Machine-learning estimates, not calculations

Q: What does ML-estimated r2SCAN+rVV10 give for Tm(10-11) [P63/mmc]/MnPt(110) [P4/mmm]?
A: The work of separation is 3.58 J/m².

Q: What does ML-estimated r2SCAN+rVV10 give for DyH2(111) [Fm-3m]/K(110) [Im-3m]?
A: The work of separation is 0.49 J/m².

Task: estimate the ML-estimated r2SCAN+rVV10 result for YAg(100) [Pm-3m]/Zr(10-10) [P63/mmc].
Answer: work of separation 2.65 J/m²

Task: estimate the ML-estimated r2SCAN+rVV10 result for NaNO3(0001) [R-3c]/OsP2(010) [Pnnm].
Answer: work of separation 1.34 J/m²

Task: estimate the ML-estimated r2SCAN+rVV10 result for InGaP2(112) [P-4m2] [zincblende (110)]/LaGaO3(100) [Pnma].
Answer: work of separation 1.48 J/m²

Q: What does ML-estimated r2SCAN+rVV10 give for Pnma TiB(001) on Im-3m W(110)?
A: The work of separation is 4.91 J/m².

Q: What does ML-estimated r2SCAN+rVV10 give for I4/mcm Ta2Si(101) on I4/mmm Ca2ZnN2(110) (remark: this method failed a lab check: work of separation)?
A: The work of separation is 2.72 J/m².

Q: What does ML-estimated r2SCAN+rVV10 give for P-3m1 Ta2C(10-10) on Pm-3m MgAu(111)?
A: The work of separation is 3.34 J/m².

Q: What does ML-estimated r2SCAN+rVV10 give for TiIr3(100) [Pm-3m]/BaTiO3(110) [P4mm] (remark: this method failed a lab check: work of separation)?
A: The work of separation is 2 J/m².

Q: What does ML-estimated r2SCAN+rVV10 give for Gd2BiO2(101) [I4/mmm]/MoO2(100) [P42/mnm]?
A: The work of separation is 1.51 J/m².

Q: What does ML-estimated r2SCAN+rVV10 give for Hf5Ge3(0001) [P63/mcm]/WB2(0001) [P63/mmc]?
A: The work of separation is 4.46 J/m².

Task: estimate the ML-estimated r2SCAN+rVV10 result for BaS(100) [Fm-3m]/BiVO4(010) [C2/c].
Answer: work of separation 0.6 J/m²

Q: What does ML-estimated r2SCAN+rVV10 give for LuVO4(100) [I41/amd]/Ba2ZnN2(101) [I4/mmm]?
A: The work of separation is 0.57 J/m².

Task: estimate the ML-estimated r2SCAN+rVV10 result for P63/mmc MoS2(0001) on F-43m CdTe(111)A.
Answer: work of separation 0.28 J/m²

Q: What does ML-estimated r2SCAN+rVV10 give for Nb6C5(11-1) [C2/m]/WTe2(001) [Pmn21]?
A: The work of separation is 1.35 J/m².

Task: estimate the ML-estimated r2SCAN+rVV10 result for P4/mmm TiAlN2(001) [rock salt (100)] on I4/mmm In(101).
Answer: work of separation 1.52 J/m²